Approximate values from a learned model (not calculations).

ML-r2SCAN+rVV10 run on Cu2HgSnS4 (space group I-42m) finished: average linear thermal expansivity at T = 300 K = 9.0 ×10⁻⁶ K⁻¹
ML-r2SCAN run on Ta2Co3Si6Au2 (space group P-3) finished: average linear thermal expansivity at T = 300 K = 9.2 ×10⁻⁶ K⁻¹
ML-r2SCAN+U run on LuOsO3 (space group Pnma) finished: average linear thermal expansivity at T = 300 K = 5.9 ×10⁻⁶ K⁻¹
ML-r2SCAN+rVV10, quasi-harmonic to first order run on Cu2CdGeSe4 (space group Cmmm) finished: mean linear thermal expansion coefficient at 300 K from r2SCAN = 11.6 ×10⁻⁶ K⁻¹
ML-r2SCAN+rVV10, quasi-harmonic to first order run on InSc3Te2 (space group Immm) finished: mean linear thermal expansion coefficient at 300 K from r2SCAN = 12.0 ×10⁻⁶ K⁻¹
ML-r2SCAN run on Sc3Ni20P6 (space group Fm-3m) finished: average linear thermal expansivity at T = 300 K = 12.2 ×10⁻⁶ K⁻¹
ML-r2SCAN, quasi-harmonic to first order run on MgB2O4 (space group I-4) finished: mean linear thermal expansion coefficient at 300 K from r2SCAN = 5.3 ×10⁻⁶ K⁻¹
ML-r2SCAN, quasi-harmonic to first order run on HfGaRh2 (space group Cmcm) finished: mean linear thermal expansion coefficient at 300 K from r2SCAN = 8.9 ×10⁻⁶ K⁻¹
ML-r2SCAN, quasi-harmonic to first order run on Ti3AuAl2 (space group P4/mmm) finished: mean linear thermal expansion coefficient at 300 K from r2SCAN = 10.0 ×10⁻⁶ K⁻¹
ML-r2SCAN, quasi-harmonic to first order run on HoRuSi (space group Pnma) finished: mean linear thermal expansion coefficient at 300 K from r2SCAN = 8.5 ×10⁻⁶ K⁻¹
ML-r2SCAN run on Ti15Cd2P9C5 (space group P-4m2) finished: average linear thermal expansivity at T = 300 K = 8.5 ×10⁻⁶ K⁻¹
ML-r2SCAN, quasi-harmonic to first order run on ClAlO2 (space group P4mm) finished: mean linear thermal expansion coefficient at 300 K from r2SCAN = 11.9 ×10⁻⁶ K⁻¹
ML-r2SCAN run on Y3MgTa7NbN3O21 (space group P-1) finished: average linear thermal expansivity at T = 300 K = 6.3 ×10⁻⁶ K⁻¹
ML-r2SCAN run on Cr4Si6Ir7Pd7Pt2 (space group P-6) finished: average linear thermal expansivity at T = 300 K = 9.1 ×10⁻⁶ K⁻¹
ML-r2SCAN+rVV10, quasi-harmonic to first order run on Na3As (space group Fm-3m) finished: mean linear thermal expansion coefficient at 300 K from r2SCAN = 39.3 ×10⁻⁶ K⁻¹
ML-r2SCAN, quasi-harmonic to first order run on RhBO3 (space group R-3c) finished: mean linear thermal expansion coefficient at 300 K from r2SCAN = 4.3 ×10⁻⁶ K⁻¹
ML-r2SCAN+rVV10 run on VSi23O48 (space group P1) finished: average linear thermal expansivity at T = 300 K = 6.8 ×10⁻⁶ K⁻¹
ML-r2SCAN, quasi-harmonic to first order run on Li3PaO4 (space group I-42m) finished: mean linear thermal expansion coefficient at 300 K from r2SCAN = 16.0 ×10⁻⁶ K⁻¹
ML-r2SCAN, quasi-harmonic to first order run on LiNb3O8 (space group P4/nnc) finished: mean linear thermal expansion coefficient at 300 K from r2SCAN = 8.9 ×10⁻⁶ K⁻¹
ML-r2SCAN run on SrY2ZnO5 (space group Pnma) finished: average linear thermal expansivity at T = 300 K = 10.9 ×10⁻⁶ K⁻¹
ML-r2SCAN, quasi-harmonic to first order run on Sr4Hf3O10 (space group I4/mmm) finished: mean linear thermal expansion coefficient at 300 K from r2SCAN = 7.8 ×10⁻⁶ K⁻¹
ML-r2SCAN run on CsBiSb (space group C2/m) finished: average linear thermal expansivity at T = 300 K = 22.7 ×10⁻⁶ K⁻¹
ML-r2SCAN, quasi-harmonic to first order run on CSb3 (space group C2/m) finished: mean linear thermal expansion coefficient at 300 K from r2SCAN = 11.6 ×10⁻⁶ K⁻¹
ML-r2SCAN, quasi-harmonic to first order run on ZrCu (space group P4/nmm) finished: mean linear thermal expansion coefficient at 300 K from r2SCAN = 10.0 ×10⁻⁶ K⁻¹
ML-r2SCAN, quasi-harmonic to first order run on C14H20N2O10 (space group P-1) finished: mean linear thermal expansion coefficient at 300 K from r2SCAN = 19.4 ×10⁻⁶ K⁻¹
ML-r2SCAN, quasi-harmonic to first order run on K6AmO6 (space group Imm2) finished: mean linear thermal expansion coefficient at 300 K from r2SCAN = 21.5 ×10⁻⁶ K⁻¹
ML-r2SCAN, quasi-harmonic to first order run on CdAl2Te4 (space group C2) finished: mean linear thermal expansion coefficient at 300 K from r2SCAN = 8.6 ×10⁻⁶ K⁻¹
ML-r2SCAN+rVV10, quasi-harmonic to first order run on Y9Mg3Ta10In9Sn3 (space group R-3m) finished: mean linear thermal expansion coefficient at 300 K from r2SCAN = 8.8 ×10⁻⁶ K⁻¹
ML-r2SCAN, quasi-harmonic to first order run on Zn7NiSi16 (space group R-3m) finished: mean linear thermal expansion coefficient at 300 K from r2SCAN = 8.5 ×10⁻⁶ K⁻¹
ML-r2SCAN, quasi-harmonic to first order run on Fe4OF7 (space group Cmc2_1) finished: mean linear thermal expansion coefficient at 300 K from r2SCAN = 10.8 ×10⁻⁶ K⁻¹
ML-r2SCAN, quasi-harmonic to first order run on Tl5O7 (space group C2/m) finished: mean linear thermal expansion coefficient at 300 K from r2SCAN = 11.3 ×10⁻⁶ K⁻¹
ML-r2SCAN, quasi-harmonic to first order run on BaYbCo4 (space group Pc) finished: mean linear thermal expansion coefficient at 300 K from r2SCAN = 15.3 ×10⁻⁶ K⁻¹